Machine-learning estimates, not calculations

baddeleyite (ZrO2), C_Zr-Ti_Zr pair
functional: surrogate HSE06
remark: shallow levels aren't counted
+2/+1 level relative to the VBM: 0.52 eV

InGaZnO4 [P2/m], Re_Ga substitutional defect paired with a vacancy on the Ga sublattice at nearest-neighbour distance, an ordered alloy
functional: surrogate HSE06
remark: shallow levels aren't counted
thermodynamic +1/0 level above the valence band: 1.8 eV

wurtzite AlN, first-neighbour pair formed by the Ta_Al substitutional defect and substitutional Sc on the Al site
functional: ML-HSE06
remark: shallow levels aren't counted
ε(0/-1) referenced to the valence band edge: 5.28 eV

bromellite (BeO), one Zr atom in place of a host Be atom as a nearest neighbour of a single Lu atom replacing Be
functional: ML-predicted HSE06
remark: shallow levels aren't counted
thermodynamic 0/-1 level above the valence band: 7.68 eV

4H-SiC [P6_3mc, No. 186], complex of Ti incorporated on the Si sublattice and vanadium incorporated on the Si sublattice
functional: ML-HSE
remark: shallow levels aren't counted
acceptor ionization energy (0/-1): 1.99 eV

monoclinic HfO2, nearest-neighbour configuration of Ni at an interstitial site and the Zr_Hf substitutional defect
functional: surrogate HSE06
remark: shallow levels aren't counted
E(-1/-2) − E_VBM: 5.43 eV

zinc-blende BAs, Be_i interstitial beside substitutional Mo on the B sublattice
functional: ML-estimated HSE06
remark: shallow levels aren't counted
ε(+1/0) − E_V: 1.04 eV

rhombohedral LaAlO3 [R-3c], interstitial La next to interstitial Li
functional: ML-HSE06
remark: shallow levels aren't counted
+4/+3 charge-state transition energy above the VBM: 4.14 eV

wurtzite GaN, interstitial Mn atom as a nearest neighbour of As substituting for N
functional: ML-HSE06
remark: shallow levels aren't counted
location of ε(+3/+2) above the valence band edge: 0.7 eV

beta-Ga2O3 [C2/m], In on Ga's site next to interstitial F
functional: ML-estimated HSE06
remark: shallow levels aren't counted
transition level above valence band (+1/0): 0.48 eV

α-Al2O3, first-neighbour pair formed by substitutional N on the O site and one Li atom in place of a host Al atom
functional: ML-predicted HSE06
remark: shallow levels aren't counted
(-2/-3) level measured from the valence band maximum: 4.47 eV

diamond cubic Si [Fd-3m], nearest-neighbour pair of the F-on-Si substitution and B substituting for Si
functional: ML-predicted HSE06
remark: shallow levels aren't counted
ε(+1/0) above the valence band maximum: 0.75 eV

cubic Y2O3, Mo on the Y site paired with Sn replacing an Y atom
functional: ML-predicted HSE06
remark: shallow levels aren't counted
thermodynamic charge transition level (+3/+2) from the valence band: 2.37 eV

α-quartz SiO2, O vacancy beside Zn in place of one Si atom
functional: ML-HSE06
remark: shallow levels aren't counted
-1/-2 ionization level above the VBM: 5.16 eV

fluorite CeO2, iodine on the oxygen site next to a vacancy on the cerium site
functional: estimated HSE06
remark: shallow levels aren't counted
energy of the +3/+1 transition above the valence band top: 0.94 eV

bixbyite Sc2O3, nearest-neighbour pair of a single N atom replacing O and the Be interstitial
functional: ML-HSE06
remark: shallow levels aren't counted
ε(+6/+4) above the valence band maximum: 0.98 eV